Estimated by a model fitted to DFT

crystal  space group  system  method  remark  result
sapphire (Al2O3)  -  complex of substitutional Mn on the Al site and substitutional La on the Al site at nearest-neighbour separation  ML-predicted HSE06  shallow levels aren't counted  (+2/+1) level measured from the valence band maximum 0.83 eV
rutile SnO2  -  Al on Sn's site next to interstitial F  ML-estimated HSE06  -  binding energy for Al_Sn(-1) + F_i(-1) → Al_Sn–F_i(-2) -0.27 eV
hexagonal GaN  -  Hf_Ga-Sc_Ga pair  surrogate HSE06  -  binding energy (positive if they attract) (between neutral defects) 0.1 eV
germanium  -  Cl interstitial next to an extra, interstitial Cu atom  ML-predicted HSE06  -  binding energy evaluated at mid-gap 0.03 eV
β-Ga2O3  -  Fe atom occupying a Ga site paired with Sc in place of one Ga atom  ML-estimated HSE06  shallow levels aren't counted  E(+1/0) − E_VBM 0.72 eV
zinc-blende ZnTe  -  vacancy on the Zn sublattice and one F atom in place of a host Te atom side by side  estimated HSE06  shallow levels aren't counted  0/-1 level, VBM-referenced 0.2 eV
HfZrO4  Pc  Mg_Zr-V_Zr pair, an ordered alloy  ML-HSE06  -  energy released by the reaction Mg_Zr(-2) + v_Zr(-4) → Mg_Zr–v_Zr(-6) -0.88 eV
rutile GeO2  -  first-neighbour pair formed by Nb occupying one Ge site and a single Mn interstitial  surrogate HSE06  -  binding energy (positive if they attract) (Fermi level at the conduction band's bottom) 0.51 eV
wurtzite AlN  -  complex of substitutional Mn on the Al sublattice and a V_N vacancy  estimated HSE06  -  binding energy (positive if they attract) (Fermi level at the valence band's top) -1.17 eV
YOF  -  La(Y) diffusing via V(Y) [-3], rhombohedral  estimated r2SCAN  -  energy barrier for diffusion (excluding formation) 3.24 eV
fluorite CeO2  -  extra, interstitial H atom beside a Sn_Ce substitution  estimated HSE06  shallow levels aren't counted  0/-1 level, VBM-referenced 3.28 eV
hafnon (HfSiO4)  -  nearest-neighbour configuration of the Ga-on-Si substitution and one Al atom in place of a host Si atom  ML-predicted HSE06  -  binding energy (positive if they attract) (Al_Si(0) + Ga_Si(+1) → Al_Si–Ga_Si(+1)) 0.59 eV
Si3N4  P63/m  C on interstitial sites [+2], β-phase  estimated r2SCAN  -  activation energy for migration 0.97 eV
sinoite (Si2N2O)  -  nearest-neighbour pair of F at a site normally held by O and an interstitial Cr atom  surrogate HSE06  shallow levels aren't counted  position of the 0/-1 level above the VBM 4.75 eV
zinc-blende GaAs  F-43m  Si on the Ga site paired with substitutional Te on the As sublattice  ML-predicted HSE06  -  binding energy (positive if they attract) (Si_Ga(+1) + Te_As(+1) + 2 e⁻ → Si_Ga–Te_As(0)) -0.25 eV
monoclinic HfO2  -  interstitial Na atom and the Cr_i defect side by side  ML-HSE06  -  binding energy (positive if they attract) (Cr_i(+3) + Na_i(+1) → Cr_i–Na_i(+4)) -0.47 eV
InGaZnO4  P2/m  nearest-neighbor pair of a Na atom occupying an In site and substitutional Fe on the Zn sublattice, an ordered alloy  ML-predicted HSE06  shallow levels aren't counted  transition level above valence band (+1/0) 0.32 eV
quartz (SiO2)  P3221  F_i-K_i pair  ML-HSE06  shallow levels aren't counted  thermodynamic charge transition level (0/-2) from the valence band 7.41 eV
rutile TiO2  -  first-neighbour pair formed by Hf on the Ti sublattice and one H atom in an interstitial position  ML-estimated HSE06  -  binding energy at E_F = the host's own trapped hole's level -0.07 eV
zinc-blende SiGe  -  nearest-neighbor pair of Pt on the Si site and Ga substituting for Si, an ordered alloy  ML-HSE06  shallow levels aren't counted  thermodynamic 0/-1 level above the valence band 0.38 eV
Y3Al5O12  Ia-3d  W in interstitial configuration in charge state +4, garnet  ML-HSE06  -  hopping barrier for long-range diffusion 1.57 eV
zinc-blende CdTe  F-43m  Cu_Cd-Mo_Cd pair  surrogate HSE06  shallow levels aren't counted  0/-1 level, VBM-referenced 1.05 eV
diamond cubic Si  -  interstitial Mn atom in the first coordination shell of the N interstitial  ML-HSE06  -  defect-pair binding energy for Mn_i(+1) + N_i(0) → Mn_i–N_i(+1) 2.12 eV
rhombohedral LaAlO3  -  nearest-neighbour configuration of an interstitial Be atom and the Y-on-La substitution  ML-HSE06  -  neutral-state association energy 0.22 eV
GaSb  -  diffusing Pd interstitials in the 0 charge state, zinc-blende  ML-estimated HSE06  -  migration enthalpy 0.25 eV
LiTaO3  -  interstitial Sb atoms with charge -1, rhombohedral  ML-r2SCAN  -  migration barrier 0.86 eV
ZrO2  -  vacancy-mediated As_O (V_O partner) with charge +1, tetragonal  ML-predicted r2SCAN  -  migration barrier 2.21 eV
SiC  -  Bi on the C site paired with a C vacancy in charge state -1, 4H  ML-estimated r2SCAN  -  diffusion barrier 4.84 eV
ZnS  F-43m  F hopping via vacancies, zinc-blende, on S's site, paired with a vacancy of S, charge +3  ML-r2SCAN  -  energy barrier for diffusion (excluding formation) 1.65 eV
wurtzite ZnO  -  Lu on Zn's site next to interstitial Cu  ML-estimated HSE06  shallow levels aren't counted  E(+3/+2) − E_VBM 0.34 eV
MgO  Fm-3m  Mn_i defect as a nearest neighbour of Be occupying one Mg site  ML-predicted HSE06  shallow levels aren't counted  transition level above valence band (+4/+3) 0.8 eV